La8YSc3Sb12 in P2_1/m by ML-r2SCAN+rVV10 -> bare plasma frequency ω_pl 1.15 eV
La6C2NSe3 in C2/m by ML-r2SCAN -> bare plasma frequency ω_pl 2.57 eV
Ta3W in P2/m by ML-r2SCAN -> bare plasma frequency ω_pl 7.00 eV
ScTaCo6 in Fm-3m by ML-r2SCAN -> bare plasma frequency ω_pl 3.83 eV
Ca6Mg2Zn9GaNi6 in P-1 by ML-r2SCAN -> bare plasma frequency ω_pl 3.41 eV
Zr3Ni8Bi3 in Immm by ML-r2SCAN -> bare plasma frequency ω_pl 2.53 eV
Hf4TaCr4Mo6 in R-3m by ML-r2SCAN -> bare plasma frequency ω_pl 2.96 eV
MgIr2Sn in Fm-3m by ML-r2SCAN, from the Fermi surface -> average plasma frequency ω_p 4.42 eV